Q: What does ML-r²SCAN shifted to the HSE06 gap give for Mg16Ra9Ba3O28 [P-42m]?
A: The maximum theoretical PV efficiency for a 0.5-micrometer-thick absorber (direct absorption only) is 0.1 %.

Q: What does ML-r²SCAN+rVV10 shifted to the HSE06 gap give for BeGa28Hg4Te26Se21 [R3]?
A: The maximum theoretical PV efficiency for a 0.5-micrometer-thick absorber (direct absorption only) is 24.0 %.

Q: What does ML-r²SCAN+U shifted to the HSE06 gap give for Zn2Ta3O8 [C2/m]?
A: The maximum theoretical PV efficiency for a 0.5-micrometer-thick absorber (direct absorption only) is 22.4 %.

Q: What does ML-r²SCAN+rVV10 shifted to the HSE06 gap give for C7H8CuIN2O2 [P-1]?
A: The maximum theoretical PV efficiency for a 0.5-micrometer-thick absorber (direct absorption only) is 8.6 %.

Q: What does ML-r²SCAN shifted to the HSE06 gap give for NpLaNa2O6 [R-3]?
A: The maximum theoretical PV efficiency for a 0.5-micrometer-thick absorber (direct absorption only) is 1.1 %.

Task: estimate the ML-r²SCAN shifted to the HSE06 gap result for AcLi2IO6 [R-3].
Answer: maximum theoretical PV efficiency for a 0.5-micrometer-thick absorber (direct absorption only) 0.0 %

Task: estimate the ML-r²SCAN shifted to the HSE06 gap result for HfMgLa2O6 [R-3].
Answer: maximum theoretical PV efficiency for a 0.5-micrometer-thick absorber (direct absorption only) 0.0 %

Task: estimate the ML-r²SCAN shifted to the HSE06 gap result for Lu2Po4O11 [C2/c].
Answer: maximum theoretical PV efficiency for a 0.5-micrometer-thick absorber (direct absorption only) 0.2 %

Task: estimate the ML-r²SCAN shifted to the HSE06 gap result for LiPtGdO4 [Imma].
Answer: maximum theoretical PV efficiency for a 0.5-micrometer-thick absorber (direct absorption only) 1.0 %

Q: What does ML-r²SCAN+rVV10 shifted to the HSE06 gap give for Si5H6N6S4 [P-1]?
A: The maximum theoretical PV efficiency for a 0.5-micrometer-thick absorber (direct absorption only) is 0.0 %.

Task: estimate the ML-r²SCAN+rVV10 shifted to the HSE06 gap result for AcHBr2 [R3m].
Answer: maximum theoretical PV efficiency for a 0.5-micrometer-thick absorber (direct absorption only) 0.0 %

Task: estimate the ML-r²SCAN shifted to the HSE06 gap result for YLiAs2O7 [P2].
Answer: maximum theoretical PV efficiency for a 0.5-micrometer-thick absorber (direct absorption only) 0.0 %

Q: What does ML-r²SCAN shifted to the HSE06 gap give for Sr2CdSiAu2S6 [Pm]?
A: The maximum theoretical PV efficiency for a 0.5-micrometer-thick absorber (direct absorption only) is 4.2 %.

Q: What does ML-r²SCAN shifted to the HSE06 gap give for Ba3Gd4O9 [R-3m]?
A: The maximum theoretical PV efficiency for a 0.5-micrometer-thick absorber (direct absorption only) is 0.0 %.

Q: What does ML-r²SCAN shifted to the HSE06 gap give for AmKFr2F11 [P-3m1]?
A: The maximum theoretical PV efficiency for a 0.5-micrometer-thick absorber (direct absorption only) is 1.5 %.

Q: What does ML-r²SCAN shifted to the HSE06 gap give for CrCs2O4 [Cmc21]?
A: The maximum theoretical PV efficiency for a 0.5-micrometer-thick absorber (direct absorption only) is 0.0 %.